Surrogate-model predictions

surrogate r2SCAN+rVV10 run on Fm-3m TaN(100) on P-3m1 HfS2(0001) (remark: this method failed a lab check: work of separation) finished: interfacial work of separation = 1.4 J/m2
surrogate r2SCAN+rVV10 run on P6/mmm YGa2 (11-20)/Pnma IrSi (011) finished: interfacial work of separation = 2.6 J/m2
surrogate r2SCAN+rVV10 run on Cmcm Zr3AlN(001) on P-3m1 Pd3P2S8(0001) (remark: this method failed a lab check: work of separation) finished: interfacial work of separation = 2.6 J/m2
surrogate r2SCAN+rVV10 run on Fm-3m K2PdCl6 (111)/P63/m Sr3GaN3 (0001) finished: interfacial work of separation = 0.9 J/m2
surrogate r2SCAN+rVV10 run on Fd-3m TiW(110) [bcc (110)] on I4/mmm In(001) finished: interfacial work of separation = 2.7 J/m2
surrogate r2SCAN+rVV10 run on Re (0001) deposited on FeSi-type RhSi (110) (remark: this method has passed no lab check, and failed one on pairs that react) finished: interfacial work of separation = 3.8 J/m2
surrogate r2SCAN+rVV10 run on Pt(001) on B-ended NbB2(0001) (aluminium diboride structure) (remark: this method has passed no lab check, and failed one on pairs that react) finished: interfacial work of separation = 4.7 J/m2
surrogate r2SCAN+rVV10 run on Cmcm YGe3 (010)/C2/m CoGe (001) finished: interfacial work of separation = 3.2 J/m2